Within ML-r²SCAN+rVV10, YbSi2 (10-11)/AlInP2 (100) [zincblende (110)], coincidence cell 2 is found to have an interfacial dipole shift of -0.6 eV.

Within ML-r²SCAN+rVV10, P-4m2 InGaAs2(100) [zincblende (110)] on R-3m RbHoO2(10-14) is found to have an interfacial dipole shift of 2.2 eV.

Gd2Sn2O7 (110)/CdCN2 (01-12) was studied in ML-r²SCAN+rVV10, where its interfacial dipole shift equals -0.1 eV.

WSi2 (001)/Bi2Te3 (0001) was studied in ML-r²SCAN+rVV10, where its interfacial dipole shift equals 0.2 eV.

Pnma P2O5(100) on P63/mmc MoSe2(0001) was studied in ML-r²SCAN+rVV10, where its interfacial dipole shift equals -0.2 eV.

hexagonal MoS2 (0001)/SrTe (100) was studied in ML-r²SCAN+rVV10, where its interfacial dipole shift equals 0.3 eV.

Within ML-r²SCAN+rVV10, CaB2O4 (001)/BaMg2Bi2 (0001) is found to have an interfacial dipole shift of -1.2 eV.

Within ML-r²SCAN+rVV10, LuRh2 (110)/CaF2 (110) is found to have an interfacial dipole shift of 2.3 eV.

Cs (110)/HgCdO2 (11-1) was studied in ML-r²SCAN+rVV10, where its interfacial dipole shift equals -2.1 eV.

Within ML-r²SCAN+rVV10, PtS (110)/black As (010) is found to have an interfacial dipole shift of 1.1 eV.

Within ML-r²SCAN+rVV10, Sb2Te (0001)/SrTiO3 (100), coincidence cell 4 is found to have an interfacial dipole shift of -0.2 eV.

Within ML-r²SCAN+rVV10, PrMg2 (100)/CaS (100) is found to have an interfacial dipole shift of 0.9 eV.

Within ML-r²SCAN+rVV10, V (100)/Ba2ZnO3 (001), coincidence cell 2 is found to have an interfacial dipole shift of 2.5 eV.

ScAl3 (110)/TiS3 (001) was studied in ML-r²SCAN+rVV10, where its interfacial dipole shift equals -1.5 eV.

Pnma YF3(010) on P-1 Mg2V2O7(001) was studied in ML-r²SCAN+rVV10, where its interfacial dipole shift equals 0.2 eV.

Within ML-r²SCAN+rVV10, WSe2 (0001)/Ca4P2O (110) is found to have an interfacial dipole shift of 1.3 eV.